Output of a DFT surrogate (not first-principles results)

## MgPd5Se8 (F-43m)
ML-r2SCAN results
Ranganathan–Ostoja-Starzewski anisotropy index: 0.46

## Zn2V3O8 (P1)
ML-r2SCAN+U results
ZPVE: 70.5 meV per atom